Approximate values: calculated results with some random noise added.

Entry for Sb_Si on the film side of the a-Ti0.50(Si,Ge)0.50/Si0.5Ge0.5 interface (sample 21, site 5, coordination: 7 Ti + 1 Ge): approximate r²SCAN (VASP, relaxed, spin orbit: False) dopant segregation energy referenced to the bulk = about -1.7 eV.
Going by approximate r²SCAN+rVV10 with HSE06 band edges, the VBM of AgLaOS relative to AlGaAs2 for tetragonal AgLaOS(001) on a tetragonal AlGaAs2(001) [zincblende (100)] substrate should be about -0.95 eV.
Going by approximate r²SCAN (VASP, unrelaxed, k points: 4), the dopant segregation energy referenced to the bulk for sample 6 of the Si0.5Ge0.5/amorphous Ti0.50(Si,Ge)0.50 junction with P in place of Si at site 3 of plane 1 (adjacent to 4 Ti and 2 Si) should be -1.22 eV.
In approximate HSE, the complex binding energy (neutral defects, energy released on pairing) associated with substitutional Mg on the Hf site adjacent to substitutional Y on the Hf site in HfO4Zr (No. 7, ordered alloy) (remark: Mg_Hf–Y_Hf can rearrange into a lower defect; the host may rearrange around Mg_Hf(0)) is 1.04 eV.
The complex binding energy (V_N^{2-} + H_i^{-} → (V_N–H_i)^{3-}, energy released on pairing) that approximate HSE assigns to a N monovacancy adjacent to a H interstitial defect in beta-N4Si3 (No. 176) is 0.6 eV.
What does approximate HSE06 with spin–orbit coupling give for the VBM of In0.1875Al0.8125N relative to In0.1875Ga0.8125N of In0.1875Al0.8125N/In0.1875Ga0.8125N on GaN(10−10) (remark: this method failed a lab check: barrier for holes)? about -0.23 eV.
Based on approximate r²SCAN, the E_mig for 3D diffusion for In migration by the vacancy mechanism in Al (Fm-3m, fcc, on Al's site, paired with a vacancy of Al) is estimated at about 1.1 eV.
Note on Nb on Zr's site next to Sr on Zr's site in monoclinic ZrO2 (P21/c): (-/2-) double acceptor level below the conduction band with approximate HSE is 0.67 eV.
Within the approximate r²SCAN approximation, the E_f^vac for Ti-vacancy-assisted migration of Ti-site Ru in Ti (No. 194, hcp) takes the value 2.63 eV.
In the approximate r²SCAN+rVV10 with HSE06 band edges description of rhombohedral MoS2(0001) on a zinc-blende AlSb(111)B substrate, the VBM of MoS2 relative to AlSb is -0.9 eV.
At the approximate r²SCAN+rVV10 with HSE06 band edges level, the VBM of PdSe2 relative to PtSeTe for PtSeTe on PdSe2 (remark: this method failed a lab check: barrier for holes) is about -1.01 eV.
Turning to 1L-GeS in contact with Zn(0001), the approximate r²SCAN+rVV10 work of separation without relaxation amounts to about 0.9 J m⁻².
The E(d = 3.92 Å) − E(nearest pair) for q = +2 (lowest found) for substitutional Cl on the O site adjacent to substitutional F on the O site in monoclinic Ga2O3, according to approximate r²SCAN, is about 0.2 eV.
